The (1 0 1) surface plane of CHAgN2 (P2_12_12_1) (from the bulk band edges) was studied in ML-HSE06, where its valence band maximum below the vacuum level equals 6.18 eV.